According to ML-r²SCAN+rVV10, orthorhombic Ag2 Ca3 Se8 Si1 Sn2 (space group Pmn21) has a Young modulus of 47.1 GPa.